Estimates, from a fitted model

# ML-estimated highest zone-centre phonon frequency [cm⁻¹]; ML-estimated atomic volume Ω [Å³]; ML-estimated shear modulus [GPa]; ML-estimated formation enthalpy [eV per atom]; ML-estimated bulk modulus K [GPa]
Hf0.64Ti0.36Se2 | 261 24 23.3 -1.4 37.4
K4S6VY | 462 27 12.2 -1.6 25.6
Ce2Cu3In5 | 194 22 34.3 -0.39 74
F21Li5Mn3Nb2 | 640 11.7 26.8 -3.2 54
RbRuC2 | 1787 22 19.3 0.16 40.3
ZnAl1.8722Ga0.1195Cr0.0067Fe0.0016O4 | 773 9.6 105 -3.0 208
Se3TeTl2 | 211 30 11.0 -0.21 21.3
HNO2 | 3083 11.1 7.2 -0.35 12.4
ILiTe2 | 268 32 9.4 -0.55 19.5
Ca2CoO6Se | 781 11.7 56 -2.1 128
CdS3Si | 584 22 19.5 -0.8 39.4
ClFeH4O5Sr | 2981 11.4 20.5 -1.6 44.9
Br6HfIn2 | 215 32 7.4 -1.3 15.7
In0.02Bi1.98Se3 | 175 28 18.9 -0.29 40.3
N2Ni | 1133 8.3 125 0.24 208
TiFeBi0.23Sm0.77PbO6 | 731 12.5 59 -2.5 128